Estimates for ideal, clean interfaces

[surrogate r2SCAN+rVV10] P-31m Li2ZrF6(20-21) on P42/mmc PtS(101): separation work = 0.23 J m-2
[surrogate r2SCAN+rVV10] Be(0001) on ScPO4(100) (zircon structure) (remark: this method failed a lab check: a work of adhesion's change between two substrates): ideal work of separation (W_sep) = 0.5 J m-2
[surrogate r2SCAN+rVV10] P4/mmm MnPd(001) on P-3m1 CaMg2Sb2(0001) (remark: this method failed a lab check: work of separation): separation work = 1.71 J m-2
[surrogate r2SCAN+rVV10] Ga(111)/NdZn(110) junction: separation work = 2.18 J m-2
[surrogate r2SCAN+rVV10] ZrSi(010)/Co2MnSn(100) junction: separation work = 3.99 J m-2
[surrogate r2SCAN+rVV10] Ta2C(0001)/Pd3B(001) junction: separation work = 4.46 J m-2
[surrogate r2SCAN+rVV10] TiN(001)/RhSi(001) interface (remark: this method has passed no lab check, and failed one on pairs that react): ideal work of separation (W_sep) = 1.78 J m-2
[surrogate r2SCAN+rVV10] Na(110)/ZnO2H2(001) junction (remark: this method failed a lab check: work of separation): separation work = 0.95 J m-2
[surrogate r2SCAN+rVV10] AlB2(10-11)/rhombohedral GeTe(11-20) junction (remark: this method failed a lab check: work of separation): separation work = 0.9 J m-2
[surrogate r2SCAN+rVV10] LiNbO2(0001)/SnNb2O6(100) junction: separation work = 1.23 J m-2
[surrogate r2SCAN+rVV10] Pm-3m ErMg(100) on P4/mmm FePt(100): separation work = 4.19 J m-2
[surrogate r2SCAN+rVV10] HfW2(100)/Cu(111) junction: separation work = 3.84 J m-2
[surrogate r2SCAN+rVV10] P6/mmm TaB2(10-12) on R-3m CuInO2(11-20) (remark: this method failed a lab check: work of separation): separation work = 2.52 J m-2
[surrogate r2SCAN+rVV10] Gd2BiO2(001)/TaN(10-11) (P-6m2) junction: separation work = 2.99 J m-2
[surrogate r2SCAN+rVV10] LaSF(001)/Ba3In2O6(001) junction: separation work = 1.12 J m-2
[surrogate r2SCAN+rVV10] cubic C(100)/LiC(101) junction: separation work = 1.13 J m-2